Output of a DFT surrogate for materials that may not exist (not first-principles results):

Calculations on interstitial sodium in OTeZn2 (I-42d) with an ML model of the study of a defect (r2SCAN, against HSE06's band edges) (remark: further charges may be stable) yield a formation energy of the defect with the Fermi level at mid-gap, under growth conditions that favour it of 1.20 eV.

Calculations on Na vacancy in Na2PdSnF8 (P-1) (in the growth that favours it most) with ML-r2SCAN with HSE06 band edges (remark: further charges may be stable) yield an energy of defect formation with the Fermi level at the gap centre of 0.43 eV.

With ML-r2SCAN with HSE06 band edges, we obtain for a lead atom occupying a bismuth lattice site in Bi7Nb3O18 (P1) (under the most favorable growth conditions for the defect) (remark: further charges may be stable) an energy of defect formation with the Fermi level at the gap centre of 0.14 eV.

With ML-r2SCAN+rVV10 with HSE06 band edges, we obtain for a nickel atom occupying a bismuth lattice site in BiLiSSe (R3m) (under the most favorable growth conditions for the defect) (remark: further charges may be stable) an energy of defect formation with the Fermi level at the gap centre of 0.85 eV.

Calculations on H on O's site in BaMoO4 (I41/a) (in the growth that favours it most) with ML-r2SCAN with HSE06 band edges (remark: further charges may be stable) yield an energy of defect formation with the Fermi level at the gap centre of 0.75 eV.

With ML-r2SCAN with HSE06 band edges, we obtain for interstitial hydrogen in Li8N2Te (I4_1md) (under the most favorable growth conditions for the defect) (remark: further charges may be stable) an energy of defect formation with the Fermi level at the gap centre of 0.68 eV.

With an ML model of the study of a defect (r2SCAN, against HSE06's band edges, with one trapped carrier's self-interaction removed), we obtain for a vanadium atom occupying a beryllium lattice site in Be2Se3Zn (Cc) (remark: further charges may be stable) a formation energy of the defect with the Fermi level at mid-gap, under growth conditions that favour it of 1.42 eV.

Calculations on interstitial germanium in copper gallium oxide (CuGaO2) (R-3m) (under the most favorable growth conditions for the defect) with ML-r2SCAN with HSE06 band edges (remark: further charges may be stable) yield an energy of defect formation with the Fermi level at the gap centre of 5.64 eV.

With ML-r2SCAN with HSE06 band edges, we obtain for interstitial hydrogen in dolomite-type B2CaO6Sn (under the most favorable growth conditions for the defect) (remark: further charges may be stable) an energy of defect formation with the Fermi level at the gap centre of 1.04 eV.

With ML-r2SCAN+rVV10 with HSE06 band edges, we obtain for an oxygen atom occupying an arsenic lattice site in As4Se3Si2 (C2/c) (under the most favorable growth conditions for the defect) (remark: further charges may be stable) an energy of defect formation with the Fermi level at the gap centre of 2.49 eV.

Calculations on interstitial germanium in yttrium molybdate (Y2Mo3O12) (Pba2) (under the most favorable growth conditions for the defect) with ML-r2SCAN with HSE06 band edges (remark: further charges may be stable) yield an energy of defect formation with the Fermi level at the gap centre of 1.24 eV.

With an ML model of the study of a defect (r2SCAN, against HSE06's band edges), we obtain for interstitial hydrogen in ruthenium monosilicide (RuSi) (P2_13) (remark: further charges may be stable) a formation energy of the defect with the Fermi level at mid-gap, under growth conditions that favour it of 1.54 eV.

Calculations on a nitrogen atom occupying a sulfur lattice site in ordered GeSe0.5S0.5 (P2_1/m) (under the most favorable growth conditions for the defect) with ML-r2SCAN+rVV10 with HSE06 band edges (remark: further charges may be stable) yield an energy of defect formation with the Fermi level at the gap centre of 1.76 eV.

With ML-r2SCAN with HSE06 band edges, we obtain for a bismuth atom occupying a tantalum lattice site in LuO4Ta (I4_1/amd) (under the most favorable growth conditions for the defect) (remark: further charges may be stable) an energy of defect formation with the Fermi level at the gap centre of 1.18 eV.

With ML-r2SCAN+rVV10 with HSE06 band edges, we obtain for selenium on the germanium site in CuGeLa3Se7 (P6_3) (under the most favorable growth conditions for the defect) (remark: further charges may be stable) an energy of defect formation with the Fermi level at the gap centre of 1.81 eV.

With an ML model of the study of a defect (r2SCAN, against HSE06's band edges), we obtain for interstitial hydrogen in ordered Ta0.5Nb0.5O2 (C2/m) (remark: further charges may be stable) a formation energy of the defect with the Fermi level at mid-gap, under growth conditions that favour it of 1.21 eV.